Estimates, from a fitted model

# ML-estimated surface electron affinity [eV]
Cs$_2$PbI$_4$: 2.31
PtSe: 4.90